In place of calculations or measurements, all entries below give a machine-learned model's estimate of what the named method would yield. Some random noise has been added.

Result for a single Nb interstitial bound to a dopant-vacancy complex of composition P2V in germanium, ML-HSE06 level, trap binding energy (last interstitial only, all species neutral, positive if trapped): 3.39 eV.
Applied to the Pd (111)/wurtzite-structured BeO (10-10) stack with Al at a coverage of 0.55 ML between the layers (remark: this method failed a lab check: a work of adhesion's change between two substrates), ML-r²SCAN+rVV10 gives the relaxed work of separation as about 0.96 J/m².
The relaxed work of separation obtained with ML-r2SCAN for Zr-terminated 211 MAX-structured Zr2SnC (0001) coated with Tl (0001), with 1.2e15 atoms/cm² of O at the boundary (remark: not checked against measurements) is 0.2 J/m².
Note on an interstitial Cl atom next to W on a lattice site (Cl_i–W_Si) in diamond cubic silicon (Fd-3m): binding energy of the complex for neutral defects (> 0 is attractive) with ML-HSE06 is about 0.7 eV.
Modelling Ag in an interstitial position adjacent to a substitutional Ti impurity at the Sn site in tetragonal SnO with ML-HSE06, one finds that the binding energy (positive if they attract) (between neutral defects) is about 0.8 eV.
In the case of Pt (001) in contact with zircon-structured HfSiO4 (100) across an interface containing 11.9 atoms/nm² of S (remark: this method failed a lab check: a work of adhesion's change between two substrates), the relaxed interfacial work of separation from ML-r²SCAN+rVV10 is 0.5 J/m².
Using ML-r2SCAN, we find that the segregation energy (best interface site versus semiconductor bulk, negative values favour pile-up) for an interface between Sb and Si (111) containing Be on a host lattice site (remark: an idealized interface) is -1.3 eV.
The binding energy (positive if they attract) (between neutral defects) that ML-HSE06 assigns to Br on O's site next to interstitial Na in MgO (Fm-3m) is -0.4 eV.
Based on ML-HSE06, the pair binding energy (neutral defects, positive means attraction) for the complex formed by the O self-interstitial and F substituting for O in hafnon (HfSiO4) is estimated at 3.97 eV.
Within the ML-r2SCAN approximation, the work of separation for an interface holding an amount of C equivalent to 0.71 ML between Rh (111) and rock salt-structured KBr (001) (remark: not checked against measurements) takes the value about 0.06 J/m².
Next is an interstitial Na atom at the interface of Ni3Ge on Si (001) (remark: an idealized interface), where ML-r2SCAN puts the interfacial segregation energy (energy at the preferred interface site, taking the semiconductor interior as zero) at -2.66 eV.
With the ML-HSE06 functional, the complex binding energy for neutral defects (positive if bound) for calcium on the germanium site next to a tungsten interstitial defect in zinc blende Si₀.₅Ge₀.₅ (an ordered alloy) works out to about 2.4 eV.
The predicted E_bind for neutral pair from neutral constituents (positive means attraction) for the P–F complex (P_Ga–F_As) in zinc-blende GaAs (F-43m), using ML-HSE06, is about 1.4 eV.
Estimated binding energy (positive if they attract) (between neutral defects) for the complex formed by substitutional vanadium on the Ge site and the B interstitial in zinc-blende Si₀.₅Ge₀.₅ (ordered alloy structure) (ML-HSE06): 1.7 eV.
